Estimates for ideal, clean interfaces

surrogate r2SCAN+rVV10 gives Im-3m V (110) deposited on P6₃/mmc Re (10-11) an ideal work of separation (W_sep) of 6.3 J/m^2.